Surrogate-model predictions

estimated r2SCAN+rVV10 predicts that Ca3AsN(100) covered by Si(111) has an ideal work of separation (W_sep) of 1.4 J/m^2.